| compound | space group | case | functional | remark | result |
|---|---|---|---|---|---|
| Bi2CaO4 | C2/c, No. 15 | Sn substitutional on Bi (SnBi) | ML-DD-RSH-CAM | further charges may be stable | transition level above valence band (+1/0) 2.43 eV |
| InP/In0.625Al0.1875Ga0.1875As heterostructure, coherently strained to (001)-oriented GaAs | - | - | ML-HSE06 + spin-orbit coupling | this method failed a lab check | electron barrier from the first layer into the second -0.11 eV |
| BiCLa4Sb | Cmcm, No. 63 | - | ML-r2SCAN+rVV10 | - | shear modulus 28.8 GPa |
| La4PdB2Se | P2/m | - | ML-r2SCAN+rVV10 | - | shear modulus 22.6 GPa |
| La2MnFe12Cu2P9 | Pm | - | ML-r2SCAN | - | predicted band gap 0.00 eV |
| AsS5YZr | P21/c, No. 14 | - | ML-r2SCAN+rVV10 | - | mean electron effective mass 0.96 electron masses |
| MnS6Sc2Zr | P21/c, No. 14 | Mn–Zr antisite pair, charge: 0 | ML-r2SCAN | - | energy to exchange two nearby atoms 0.53 eV |
| CsHf3N4 | R-3m, No. 166 | - | ML-r2SCAN | - | bulk modulus 156 GPa |
| CaCoN3 | Pmma, No. 51 | neutral vacant N site (VN), nitrogen chemical potential at its upper limit | ML-r2SCAN | - | formation energy 0.60 eV |
| V8Cr2Ir | C2/m | - | ML-r2SCAN, quasi-harmonic to first order | - | mean linear thermal expansion at 300 K by r2SCAN 7.0 10⁻⁶/K |
| Ca3Au on amorphous HfSiO4 with 2 O/nm² between them | - | - | ML-r2SCAN | a learned potential made the glass | unrelaxed work of separation 2.42 J/m² |
| VRhGe | P4/nmm | (001) surface | ML-r2SCAN+rVV10 | - | work function 4.52 eV |
| single-layer ZrSe3 on an In(101) electrode | - | - | ML-r2SCAN+rVV10 with HSE06 band edges | this method failed a lab check | electron barrier 0.36 eV |
| Ru(0001)/Mo2C(110) (ζ-Fe2N structure) stack | - | - | ML-r2SCAN+rVV10 | this method failed a lab check | work of separation 4.70 J/m² |
| Ca2NO3P | Pnma, No. 62 | N–O antisite pair, charge: 0 | ML-r2SCAN | - | energy to exchange two nearby atoms 0.21 eV |
| Hf3IrOs | Pm, No. 6 | - | ML-r2SCAN | - | shear modulus 63 GPa |